Rough figures, taken from calculations and perturbed at random.

System: substitutional P on Si site 2 (3 Ge and 1 Si neighbors) in layer 4 of the a-Ti0.50(Si,Ge)0.50/Si0.5Ge0.5 interface (sample 4); functional: approximate r²SCAN (VASP, relaxed); segregation energy from the bulk: -0.29 eV.
The approximate r²SCAN (Ansatz, on VASP's structure) number for the segregation energy from the bulk of the Ga-on-Si substitution with 4 Ti and 3 Si neighbours in the film of the a-Ti0.50Si0.50-on-Si contact (site 1, sample 3) is about -0.78 eV.
When a-Ti0.50(Si,Ge)0.50/Si0.5Ge0.5 (wide contact sample 7, dopant: Se on Ge, plane 3, site 7, NN: 2 Ge, 2 Si) is treated with approximate r²SCAN (VASP, relaxed), the segregation energy from the bulk is -1.3 eV.
For the segregation energy from the bulk of substitutional Se on Si site 1 (1 Ti and 4 Si neighbors) in layer 2 of the a-Ti0.50Si0.50/Si interface (sample 2), approximate r²SCAN (VASP, relaxed) yields about -1.3 eV.
Method: approximate HSE06 + spin-orbit coupling; property: segregation energy from the bulk; structure: the Al-on-Si substitution with 5 Ti and 2 Si neighbours in the film of the a-Ti0.33Si0.67-on-Si contact (site 3, sample 1); value: about -1.32 eV.
For the segregation energy from the bulk of substitutional Sn on Si site 4 (1 Ni and 4 Si neighbors) in layer 2 of the a-Ni0.50Si0.50/Si interface (sample 2), approximate r²SCAN (VASP, relaxed) yields about 0.31 eV.
Within the approximate r²SCAN (VASP, relaxed) approximation, the segregation energy from the bulk for a substitutional arsenic impurity at the Si0.5Ge0.5/amorphous Ti0.50(Si,Ge)0.50 junction (sample 10, atomic plane 2, germanium site 4, adjacent to 2 titanium, 2 germanium and 1 silicon atoms) takes the value -0.61 eV.
For the Sn-on-Si substitution with 7 Ti and 2 Si neighbours in the film of the a-Ti0.50Si0.50-on-Si contact (site 11, sample 17), the approximate r²SCAN (VASP, relaxed, spin orbit: False) segregation energy from the bulk is about 1.07 eV.
For the segregation energy from the bulk for a-Ti0.50(Si,Ge)0.50/Si0.5Ge0.5 interface model 1 with Ga_Ge in plane 4 (site 4, first shell of 2 Ge and 2 Si), the approximate HSE06 + spin-orbit coupling value is about -0.59 eV.
